# Neural-network predictions for known or invented materials (not first-principles results)

Task: estimate the ML-r2SCAN on a learned potential's paths result for boron diffusing interstitially in B2 Mn2 Ni2 Y1 (P4/mnc) (path: the easiest).
Answer: migration energy 1.25 eV

Q: What does ML-HSE give for As9 N6 P5 Sc20 (Cmmm)?
A: The estimated energy gap is 0.00 eV.

Q: What does ML-r2SCAN+rVV10 with HSE06 band edges give for Te(10-10) with an Ag2O(110) overlayer?
A: The valence band offset E_v(Ag2O) − E_v(Te) is -0.58 eV.

Task: estimate the ML-r2SCAN+rVV10 result for Ga1 P1 Sb2 Sr3 (Cmce).
Answer: bulk elastic modulus 41.3 GPa

Q: What does ML-r²SCAN give for amorphous SiO2/HfO2 with an oxide layer of 75% Yb and 25% Hg (remark: a learned potential made the glass; this method failed a lab check; the HfO2 is largely crystalline)?
A: The threshold voltage shift is -0.550 V.

Q: What does ML-r2SCAN+rVV10 give for KInP2S7 (P21/c)?
A: The bulk elastic modulus is 21.3 GPa.

Task: estimate the ML-r²SCAN result for the (100) surface of V8Pt (I4/mmm).
Answer: meta-GGA (r2SCAN) adsorption energy for *H -1.11 eV

Task: estimate the ML model of a dielectric-dependent hybrid + spin-orbit coupling result for LaAl0.75Y0.25O3/KNbO3 (substrate: SrTiO3(001)) (remark: this method failed a lab check).
Answer: conduction band offset E_c(KNbO3) − E_c(LaAl0.75Y0.25O3) -3.41 eV

Task: estimate the ML-r2SCAN+rVV10 with HSE06 band edges result for a Rh(111) contact to 1L GaS (remark: this method failed a lab check).
Answer: n-type Schottky barrier height 1.00 eV

Task: estimate the ML-r²SCAN result for a film of Nb3Tc on Al2O3 (remark: a learned potential made the glass).
Answer: ideal work of separation with unrelaxed surfaces 2.72 J m⁻²

Q: What does ML-r²SCAN give for Ca1 Se2 Zn1 (Pnma) (remark: without LO-TO splitting)?
A: The maximum zone-center phonon frequency (no LO-TO splitting) is 283 cm⁻¹.

Q: What does ML-r2SCAN+rVV10 with HSE06 band edges give for the N_S defect in P6 S18 Zn4 (C2/m) (in the growth environment that most promotes this defect) (remark: further charges may be stable)?
A: The formation energy (E_F = E_g/2) is 1.51 eV.

Q: What does ML-r²SCAN give for the Au1 F1 O1 (010) surface (Pnma)?
A: The ionization energy is 8.00 eV.

Q: What does ML-HSE06 with spin-orbit coupling where it matters, averaged at 300 K, over all directions give for ordered AgSn0.25Ge0.75PH3I2Cl (P1) (carriers: holes)?
A: The average effective mass of holes with the HSE06 hybrid functional is 0.48 m_e.

Q: What does ML-r2SCAN+U give for K2Mn(SO4)Cl3 (P21/c)?
A: The average electron effective mass is 11.9 m_e.

Q: What does ML-r2SCAN with HSE06 band edges give for the S_O defect in Gd3 O7 Sb1 (P-1) (remark: further charges may be stable)?
A: The (0/-) charge transition level above the VBM is 4.01 eV.

Task: estimate the ML-r²SCAN result for Ni2Ge7Ir3 (P-1).
Answer: G 74 GPa

Q: What does ML-r2SCAN+rVV10 give for C22H27CoO6Ti (P1)?
A: The hole effective mass m_h* is 21.9 m_e.

Q: What does ML-r2SCAN+rVV10 give for amorphous La2O3-doped TiO2 (9.9 mol% La2O3) (remark: a learned potential made the glass)?
A: The ρ is 4.49 g cm⁻³.

Q: What does ML-r²SCAN give for Cu1 In3 Ru6 (R-3)?
A: The G is 63 GPa.

Q: What does an ML model of the study of adsorption in HSE06+D4 (starting from r2SCAN's structures) give for the Cu1 Mg4 S5 (1110) surface (P-4m2)?
A: The ΔE_ads(CO) at the HSE06-D4 level is -0.87 eV.

Q: What does ML-r2SCAN+rVV10 with HSE06 band edges give for Ni on In's site in InAl4Sb5 (Imm2) (remark: further charges may be stable)?
A: The (0/-) charge transition level above the VBM is 0.34 eV.

Task: estimate the ML-r2SCAN with hybrid band edges result for SiGe covered by In0.8N0.2O1.5 (remark: a learned potential made the glass; this method failed a lab check).
Answer: CBO (In0.8N0.2O1.5 relative to SiGe) -1.08 eV

Task: estimate the ML-r2SCAN+rVV10 with HSE06 band edges result for a HfN(100)/Xe(100) Schottky contact (remark: this method failed a lab check).
Answer: n-type Schottky barrier height 0.78 eV

Q: What does an ML model of the study of a defect (r2SCAN, against HSE06's band edges) give for the Ta_Zn defect in Be1 Se4 Zn3 (P-43m) (remark: further charges may be stable)?
A: The ΔE_f of the defect at midgap under optimal growth conditions for its formation is 2.61 eV.

Q: What does ML-r²SCAN give for the Ga3 Zn1 (10-1) surface (P2_1/m)?
A: The work function Φ is 4.21 eV.

Q: What does ML-r2SCAN+rVV10 with HSE06 band edges give for hexagonal MoTe2(0001) with a Be2C(111) overlayer?
A: The valence band offset E_v(Be2C) − E_v(MoTe2) is 0.80 eV.

Task: estimate the ML-r2SCAN+rVV10 result for Bi2 Ga1 (P6/mmm).
Answer: bulk elastic modulus 53 GPa

Q: What does ML-HSE06 + spin-orbit coupling give for In0.25Ga0.75As0.5625Sb0.4375/In0.1875Al0.8125As0.875Sb0.125 (substrate: GaAs0.25Sb0.75(001)) (remark: this method failed a lab check)?
A: The conduction band offset E_c(In0.1875Al0.8125As0.875Sb0.125) − E_c(In0.25Ga0.75As0.5625Sb0.4375) is 0.56 eV.

Q: What does ML-r2SCAN+rVV10 with HSE06 band edges give for Al3Sc(111) on In2O3(01−12) (corundum structure)?
A: The n-type Schottky barrier height is -0.59 eV.

Task: estimate the ML-r2SCAN+rVV10 with HSE06 band edges result for an Ir(111) contact to 1L MoSSe (Se side down) (remark: this method failed a lab check).
Answer: n-type Schottky barrier height 1.02 eV

Q: What does ML-r2SCAN+rVV10 give for amorphous Zr58Al42 oxynitride with 25% N (remark: a learned potential made the glass)?
A: The ρ is 4.71 g cm⁻³.